Estimates, from a fitted model

compound | ML-estimated modulus of elasticity [GPa]
Cd0.91Mn0.09GeAs2 (space group I-42d) 73
HfCoTaZrVC5 (space group Fm-3m) 380
BeAl0.7Au0.3B 260
Ta0.2Nb0.8C0.94 480
KN10 21
Fe3.4Ge0.6N0.86 190
In2Pt2O7 230
CuCoNi 180